amorphous Al54Zr27Hf19 oxide; ML-r2SCAN+rVV10 (remark: a learned potential made the glass); modulus of elasticity 149 GPa
AlBiCH glass (atomic ratio Al:Bi:C:H = 49:21:14:16, 2.239 g/cm3); ML-r2SCAN+rVV10 (remark: a learned potential made the glass); modulus of elasticity 82 GPa
SnGeTe glass (atomic ratio Sn:Ge:Te = 44:16:40); ML-r2SCAN+rVV10 (remark: a learned potential made the glass); modulus of elasticity 30.5 GPa
Ge–Si–O–N glass (29.5 at.% Ge, 5.6 at.% Si, 54.5 at.% O and 10.4 at.% N); ML-r2SCAN+rVV10 (remark: a learned potential made the glass); modulus of elasticity 62 GPa
AlN glass (atomic ratio Al:N = 84:16, 2.199 g/cm3); ML-r2SCAN+rVV10 (remark: a learned potential made the glass); modulus of elasticity 110 GPa
amorphous Se73Al27 oxynitride with 49% N; ML-r2SCAN+rVV10 (remark: a learned potential made the glass); modulus of elasticity 56 GPa
Zn23.7Ga11.6In9.4O55.3 glass; ML-r2SCAN+rVV10 (remark: a learned potential made the glass); modulus of elasticity 98 GPa
P24.9Ta3.7O71.4 glass; ML-r2SCAN+rVV10 (remark: a learned potential made the glass); modulus of elasticity 61 GPa
amorphous Y92Zn8 oxynitride with 48% N; ML-r2SCAN+rVV10 (remark: a learned potential made the glass); modulus of elasticity 102 GPa
P18.5Si11.8O69.7 glass; ML-r2SCAN+rVV10 (remark: a learned potential made the glass); modulus of elasticity 56 GPa
Al15.8Hf15.5Zr4.7O64 glass; ML-r2SCAN+rVV10 (remark: a learned potential made the glass); modulus of elasticity 152 GPa
glassy WNiMo (atomic ratio W:Ni:Mo = 61:24:15); ML-r2SCAN meta-GGA (remark: a learned potential made the glass; the modulus is about 15% above a fully relaxed glass's); modulus of elasticity 202 GPa
amorphous Nb44Si27H18Cu11 at 2.777 g/cm³; ML-r2SCAN+rVV10 (remark: a learned potential made the glass); modulus of elasticity 219 GPa
amorphous Sn51La32Ge17 oxide; ML-r2SCAN+rVV10 (remark: a learned potential made the glass); modulus of elasticity 96 GPa
amorphous C60N20Ti13Mn7 at 2.370 g/cm³; ML-r2SCAN+rVV10 (remark: a learned potential made the glass); modulus of elasticity 215 GPa
Si30.6P2.3O67.1 glass; ML-r2SCAN+rVV10 (remark: a learned potential made the glass); modulus of elasticity 65 GPa
SiAsTe glass (atomic ratio Si:As:Te = 12:59:29); ML-r2SCAN+rVV10 (remark: a learned potential made the glass); modulus of elasticity 23.4 GPa
NbPH glass (atomic ratio Nb:P:H = 6:86:8, 2.289 g/cm3); ML-r2SCAN+rVV10 (remark: a learned potential made the glass); modulus of elasticity 69 GPa
Zr–La–Al–O–N glass (27.5 at.% Zr, 6.3 at.% La, 3.3 at.% Al, 49.7 at.% O and 13.2 at.% N); ML-r2SCAN+rVV10 (remark: a learned potential made the glass); modulus of elasticity 128 GPa
glassy WMo (atomic ratio W:Mo = 69:31); ML-r2SCAN meta-GGA (remark: a learned potential made the glass; the modulus is about 15% above a fully relaxed glass's); modulus of elasticity 214 GPa
Ca14.1Zr13.3Si10.6O62 glass; ML-r2SCAN+rVV10 (remark: a learned potential made the glass); modulus of elasticity 90 GPa
P15.6Ge9.6Y6.7O68.2 glass; ML-r2SCAN+rVV10 (remark: a learned potential made the glass); modulus of elasticity 60 GPa
Ca25.7Bi19.4O54.9 glass; ML-r2SCAN+rVV10 (remark: a learned potential made the glass); modulus of elasticity 50.5 GPa
a-(In2O3)0.389(ZnO)0.319(SnO2)0.236(GeO2)0.056; ML-r2SCAN+rVV10 (remark: a learned potential made the glass); modulus of elasticity 108 GPa
glassy FeTaP (atomic ratio Fe:Ta:P = 71:23:6); ML-r2SCAN meta-GGA (remark: a learned potential made the glass; the modulus is about 15% above a fully relaxed glass's); modulus of elasticity 153 GPa
SiSeS glass (atomic ratio Si:Se:S = 20:54:26); ML-r2SCAN+rVV10 (remark: a learned potential made the glass); modulus of elasticity 11.0 GPa
BiSnSe glass (atomic ratio Bi:Sn:Se = 28:14:58); ML-r2SCAN+rVV10 (remark: a learned potential made the glass); modulus of elasticity 24.0 GPa
Ti15.6Hf11.4La7.6O65.4 glass; ML-r2SCAN+rVV10 (remark: a learned potential made the glass); modulus of elasticity 116 GPa
MgSiCN glass (atomic ratio Mg:Si:C:N = 8:71:13:8, 2.429 g/cm3); ML-r2SCAN+rVV10 (remark: a learned potential made the glass); modulus of elasticity 138 GPa
NiSiB glass (atomic ratio Ni:Si:B = 9:75:16); ML-r2SCAN meta-GGA (remark: a learned potential made the glass; the modulus is about 15% above a fully relaxed glass's); modulus of elasticity 103 GPa
TiInSe glass (atomic ratio Ti:In:Se = 10:9:81); ML-r2SCAN+rVV10 (remark: a learned potential made the glass); modulus of elasticity 19.7 GPa
Si21.5Al7.3Sr5.8Ge1.8O63.5 glass; ML-r2SCAN+rVV10 (remark: a learned potential made the glass); modulus of elasticity 69 GPa